Neural-network predictions (not calculations).

Fe2Co3Rh15C19 (iron cobalt rhodium carbide) in P2/m, #10; ML-r²SCAN+rVV10; atomisation energy per atom 6.41 eV atom⁻¹
UB4P7S16 in P-3; ML-r²SCAN+rVV10; atomisation energy per atom 4.19 eV atom⁻¹
CaMgBe4P4 (calcium magnesium beryllium phosphide) in P-3m1, #164; ML-r²SCAN+rVV10; atomisation energy per atom 4.06 eV atom⁻¹
La3PdSe6 (lanthanum palladium selenide) in Cmc2_1, #36; ML-r²SCAN+rVV10; atomisation energy per atom 5.04 eV atom⁻¹
Ag-Au-Cu compound AgAu2Cu8 in Immm, #71; ML-DFT (r2SCAN); atomisation energy per atom 3.67 eV atom⁻¹
NaSi2N3 in Cc; ML-DFT (r2SCAN); atomisation energy per atom 5.26 eV atom⁻¹
Li-In compound Li4In in R-3m, #166; ML-r²SCAN+rVV10; atomisation energy per atom 2.00 eV atom⁻¹
ZrPdO (zirconium palladium oxide) in Amm2, #38; ML-DFT (r2SCAN); atomisation energy per atom 6.31 eV atom⁻¹
LiGeF5 in C2/c, #15; ML-r²SCAN+rVV10; atomisation energy per atom 4.26 eV atom⁻¹
Ba3HfSe5 (barium hafnium selenide) in P4/mbm, #127; ML-DFT (r2SCAN); atomisation energy per atom 4.91 eV atom⁻¹
Mg9Pb5SO17 in Cmce, #64; ML-DFT (r2SCAN); atomisation energy per atom 4.67 eV atom⁻¹
Sc-Rh-Sn compound Sc6RhSn4 in Cmcm, #63; ML-DFT (r2SCAN); atomisation energy per atom 4.66 eV atom⁻¹